Ba5Ca2 (space group I4/mmm, #139) by ML-DFT-r2SCAN → intrinsic resistivity at 300 K 73 uOhm cm
Sc2ZrN3 (space group Immm, #71) by ML-DFT-PBEsol → intrinsic resistivity at 300 K 9.8 uOhm cm
ZrLa2 (space group Cmcm, #63) by ML-DFT-r2SCAN → intrinsic resistivity at 300 K 96 uOhm cm
Hf4Zr3N (space group Cmc2_1, #36) by ML-DFT-PBEsol → intrinsic resistivity at 300 K 84 uOhm cm
LaFe30Si5Au (space group F-43m, #216) by ML-DFT-r2SCAN → intrinsic resistivity at 300 K 55 uOhm cm
LaGa4 (space group I4/mmm, #139) by ML-DFT-r2SCAN → intrinsic resistivity at 300 K 28.1 uOhm cm
Sr2In7Ga (space group P-4m2, #115) by ML-DFT-r2SCAN → intrinsic resistivity at 300 K 30.4 uOhm cm
Ho3Ni6Sn2 (space group Im-3m) by ML-DFT-r2SCAN → intrinsic resistivity at 300 K 100 uOhm cm
CaMoAl2 (space group Cmcm, #63) by ML-DFT-r2SCAN → intrinsic resistivity at 300 K 46.1 uOhm cm
Li2Sn2TeAu2S (space group Cmmm, #65) by ML-DFT-r2SCAN → intrinsic resistivity at 300 K 48 uOhm cm
La2Zn17 (space group R-3m) by ML-DFT-r2SCAN → intrinsic resistivity at 300 K 21.7 uOhm cm
Ta3Ga9C5 (space group C222) by ML-DFT-r2SCAN → intrinsic resistivity at 300 K 34.8 uOhm cm
MnPdAl (space group P63/mmc) by ML-DFT-PBEsol → intrinsic resistivity at 300 K 11.1 uOhm cm
Os3Cu (space group Pm-3m, #221) by ML-DFT-PBEsol → intrinsic resistivity at 300 K 14.3 uOhm cm
BaPd2 (space group P6_3/mmc, #194) by ML-DFT-r2SCAN → intrinsic resistivity at 300 K 39.0 uOhm cm
Co2SiBi (space group Fm-3m, #225) by ML-DFT-PBEsol → intrinsic resistivity at 300 K 21.8 uOhm cm